| compound | space group | theory | result |
|---|---|---|---|
| Bi2PaCa | R-3m, rhombohedral | ML-r2SCAN and r2SCAN+rVV10 | high-frequency dielectric constant ε_∞ 16.9 |
| Bi2NdO4F | P4/mmm, tetragonal | ML-r2SCAN meta-GGA | high-frequency dielectric constant ε_∞ 5.09 |
| Ti3Al2Si2O13 | P312, trigonal | ML-r2SCAN meta-GGA | high-frequency dielectric constant ε_∞ 4.05 |
| Cd5P8 | C2/m | ML-r2SCAN and r2SCAN+rVV10 | high-frequency dielectric constant ε_∞ 11.5 |
| Ti3Ca2Rb6C2O15 | Imma, orthorhombic | ML-HSE06, on the structure from r2SCAN+U | high-frequency dielectric constant ε_∞ 2.99 |
| Ag2Ga2GeSe4S2 | P-1, triclinic | ML-r2SCAN meta-GGA | ε_elec from r2SCAN 6.63 |
| NaV3O8 (sodium trivanadate) | P21/m, monoclinic | ML-HSE06 hybrid DFT | high-frequency dielectric constant ε_∞ 4.22 |
| CoMnB4O8 | I-42d, tetragonal | ML-r2SCAN0 | high-frequency dielectric constant ε_∞ 3.11 |
| Rb2SnF8 | C2/m | ML-HSE06 hybrid DFT | high-frequency dielectric constant ε_∞ 1.90 |
| Ag2CdSiSe4 | I-42m | ML-r2SCANh | high-frequency dielectric constant ε_∞ 6.54 |
| Zn5V6Ta4O30 | Pca21, orthorhombic | ML-PBEsol+U | high-frequency dielectric constant ε_∞ 4.55 |
| ZnFe3P4O14 | P21/c, monoclinic | ML-r2SCAN+U and HSE06 | high-frequency dielectric constant ε_∞ 2.91 |
| AgCd2BS4 | C2/c | ML-r2SCAN meta-GGA | ε_elec from r2SCAN 6.27 |
| Ba3La2Sn2O8 | P21/c | ML-r2SCAN meta-GGA | ε_elec from r2SCAN 4.71 |
| Cu3K3Sb2 | R-3m, rhombohedral | ML-r2SCANh | high-frequency dielectric constant ε_∞ 6.73 |
| FeMg3O6 | P1, triclinic | ML-r2SCAN and HSE06 | high-frequency dielectric constant ε_∞ 5.50 |